Properties predicted by machine learning for known or invented materials (not first-principles results):

Task: estimate the ML-r²SCAN with HSE06 band edges result for the point defect Ga_{Sn} in orthorhombic SrCaSn (space group #62) (remark: further charges may be stable).
Answer: donor level (+/0) above Ev 0.02 eV

Q: What does ML-r²SCAN give for the (11-22) surface of RaO2 (space group P-6m2)?
A: The E_vac − E_VBM is 3.11 eV.

Q: What does ML-r²SCAN give for Co₀.₅₇Ta₀.₂₄Nb₀.₁₉ glass (remark: a learned potential made the glass; the modulus is about 15% above a fully relaxed glass's)?
A: The Young's modulus is 154 GPa.

Q: What does ML-r²SCAN+rVV10 give for monoclinic KBa₂Te₃SbO (space group #12)?
A: The shear modulus is 14.6 GPa.

Task: estimate the ML-r²SCAN result for Ga₂AsSb(110) contacted by Au₅Sn.
Answer: interfacial energy 0.21 J/m²

Q: What does ML-r²SCAN+rVV10 give for bilayer LiGaI4O12 (remark: this method failed a lab check)?
A: The interlayer separation energy is 0.714 J/m².

Task: estimate the ML-r²SCAN result for tetragonal Ti₂VRh(001) (space group #123).
Answer: E_vac − EF 3.77 eV

Task: estimate the ML model of the study of adsorption in HSE06 (starting from r²SCAN's structures) result for tetragonal Ba₁₃B₆₆(101) (space group #123).
Answer: ΔE_ads(CO) at the HSE06 level -1.70 eV

Q: What does ML-HSE06 with spin–orbit coupling give for the AlPSb (56.25% Sb)/InAlP (75% In) heterojunction, (001) orientation, at the in-plane lattice constant of InP (remark: this method failed a lab check)?
A: The conduction-band edge of In₀.₇₅Al₀.₂₅P above that of AlP₀.₄₃₇₅Sb₀.₅₆₂₅ is -0.08 eV.

Task: estimate the ML-HSE06 with spin–orbit coupling result for the In₀.₁₂₅Al₀.₃₇₅Ga₀.₅As₀.₅₆₂₅P₀.₄₃₇₅/Al₀.₁₈₇₅Ga₀.₈₁₂₅As₀.₁₂₅P₀.₈₇₅ heterojunction, (001) orientation, at the in-plane lattice constant of GaAs (remark: this method failed a lab check).
Answer: conduction-band edge of Al₀.₁₈₇₅Ga₀.₈₁₂₅As₀.₁₂₅P₀.₈₇₅ above that of In₀.₁₂₅Al₀.₃₇₅Ga₀.₅As₀.₅₆₂₅P₀.₄₃₇₅ -0.23 eV

Task: estimate the ML-r²SCAN+rVV10 result for monoclinic P₅Ir₅Se₁₂S₈ (space group #11).
Answer: direction-averaged phonon thermal conductivity of the isotopically pure crystal at 300 K from the Boltzmann transport equation with r2SCAN 3.9 W m-1 K-1

Task: estimate the ML-r²SCAN result for hexagonal Mg₃Sc₅C(101̄0) (space group #193).
Answer: surface energy γ 1.03 J/m²